Machine-learning estimates, not calculations

estimated r2SCAN+rVV10 gives C2/m TiO(001) grown on P4_2/mnm TiO2(100) (remark: this method failed a lab check: work of separation) a separation work of 2.5 J m⁻².
estimated r2SCAN+rVV10 predicts that F-43m ZnTe(100) on Fm-3m LiH(100) has a separation work of 0.4 J m⁻².
estimated r2SCAN+rVV10 predicts that Pm-3m TmAu(111) grown on R-3m B13C2(0001) has a separation work of 3.3 J m⁻².
estimated r2SCAN+rVV10 gives P6_3/mmc Cr2AlC(0001) grown on I4/m Nb21S8(110) a separation work of 4.5 J m⁻².
estimated r2SCAN+rVV10 gives Pnnm CrB4(100) grown on F-43m ZnS(110) (remark: this method failed a lab check: work of separation) a separation work of 2.6 J m⁻².
estimated r2SCAN+rVV10 predicts that P6/mmm NbB2(0001) grown on I4/mcm Ta2Ni(101) has a separation work of 5.2 J m⁻².
estimated r2SCAN+rVV10 predicts that P6_3/mcm Ti5Si3(10-10) grown on P6_3/mmc Zn(10-10) has a separation work of 3.3 J m⁻².
estimated r2SCAN+rVV10 gives I-4 ZnAl2Te4(100) grown on P3_121 BaZnO2(01-12) a separation work of 0.5 J m⁻².
estimated r2SCAN+rVV10 predicts that Immm Nb3B4(001) grown on P2_1/m Ta2Se3(10-1) has a separation work of 2 J m⁻².
estimated r2SCAN+rVV10 gives P4/mbm KAlF4(001) grown on I4/mmm Sr4As2O(001) a separation work of 0.5 J m⁻².
estimated r2SCAN+rVV10 gives Y(0001) on BeO(10−10) (wurtzite structure) (remark: this method failed a lab check: a work of adhesion's change between two substrates) an ideal work of separation (W_sep) of 0.9 J m⁻².
estimated r2SCAN+rVV10 gives I4/mcm Mo5Si3(110) grown on Fm-3m Rb2SnCl6(100) (remark: this method failed a lab check: work of separation) a separation work of 0.6 J m⁻².
estimated r2SCAN+rVV10 predicts that Fm-3m Cu(111) grown on Pm-3m Ti3AlC(100) has a separation work of 3.2 J m⁻².
estimated r2SCAN+rVV10 gives P4/mbm V3B2(201) grown on Pnma LaInO3(100) (remark: this method failed a lab check: work of separation) a separation work of 3.2 J m⁻².
estimated r2SCAN+rVV10 gives Sn(100) on a RhSi(110) (FeSi type) substrate (remark: this method has passed no lab check, and failed one on pairs that react) an ideal work of separation (W_sep) of 1.5 J m⁻².
estimated r2SCAN+rVV10 gives C2/c NdNbO4(22-1) on P-1 Bi4O7(010) a separation work of 0.8 J m⁻².